A fitted model's guesses for real and hypothetical materials (not calculations).

Task: estimate the ML-r²SCAN result for Ca2CeSnN4 (space group P2/m).
Answer: ionic dielectric constant 26.9

Q: What does ML-r²SCAN give for Sr3CaTiO6 (space group P-1)?
A: The ionic dielectric constant is 19.8.

Q: What does ML-PBEsol+U give for Cs2Th(PO4)2 (space group I41/amd)?
A: The ionic dielectric constant is 6.5.

Task: estimate the ML-PBEsol+U result for BaZn2Si6H8O11 (space group P21/c).
Answer: ionic dielectric constant 2.85

Task: estimate the ML-r²SCAN result for TeO3 (space group Cmcm).
Answer: ionic dielectric constant 6.3

Q: What does ML-r²SCAN+rVV10 and HSE06 give for SnCl4 (tin(IV) chloride) (space group Cmmm)?
A: The ionic dielectric constant is 2.21.

Q: What does ML-r²SCAN give for YZrAlSnO7 (space group P-1)?
A: The ionic dielectric constant is 14.3.

Task: estimate the ML-r²SCAN and r²SCAN+rVV10 result for Sr3PAs (space group Pm-3m).
Answer: ionic dielectric constant 32.3

Task: estimate the ML-r²SCAN+U and HSE06 result for CoAl2Sb2(PO4)6 (space group R-3).
Answer: ionic dielectric constant 3.75

Task: estimate the ML-r²SCAN and r²SCAN+rVV10 result for Fe(NH3)2Br (space group C2/c).
Answer: ionic dielectric constant 2.26

Q: What does ML-r²SCAN give for ZnGa2TeO6 (space group C2/c)?
A: The ionic dielectric constant is 10.2.

Q: What does ML-r²SCAN give for KS2 (potassium tetrasulfide) (space group I4/mcm)?
A: The ionic dielectric constant is 2.17.

Q: What does ML-r²SCAN and HSE06 give for Ge6Bi6Se7O14 (space group P-1)?
A: The ionic dielectric constant is 17.7.

Task: estimate the ML-r²SCAN and r²SCAN+rVV10 result for SrCa2Te3 (space group Immm).
Answer: ionic dielectric constant 5.4

Task: estimate the ML-r²SCAN and r²SCAN+rVV10 result for RbScGeSe3 (space group P21/m).
Answer: ionic dielectric constant 7.7

Q: What does ML-r²SCAN and r²SCAN+rVV10 give for YI3 (yttrium iodide) (space group Cmcm)?
A: The ionic dielectric constant is 3.20.

Task: estimate the ML-r²SCAN+U and HSE06 result for V(AsO4)F (space group C2/c).
Answer: ionic dielectric constant 10.4

Task: estimate the ML-r²SCAN and HSE06 result for Y2WO6 (yttrium oxytungstate) (space group P212121).
Answer: ionic dielectric constant 14.9

Q: What does ML-r²SCAN and r²SCAN+rVV10 give for K2Te8MoW4 (space group Ibam)?
A: The ionic dielectric constant is 2.01.

Q: What does ML-r²SCAN and r²SCAN+rVV10 give for Sb2S3 (antimony sulfide) (space group P21/c)?
A: The ionic dielectric constant is 6.7.

Q: What does ML-r²SCAN give for K3SbO3 (space group P213)?
A: The ionic dielectric constant is 4.06.

Task: estimate the ML-r²SCAN result for Na2CO3 (sodium carbonate) (space group P21/m).
Answer: ionic dielectric constant 3.55

Q: What does ML-r²SCAN and HSE06 give for ScCrS3 (space group R-3)?
A: The ionic dielectric constant is 8.0.

Q: What does ML-r²SCAN and r²SCAN+rVV10 give for Rb2ZrCl6 (rubidium hexachlorozirconate) (space group Fm-3m)?
A: The ionic dielectric constant is 3.87.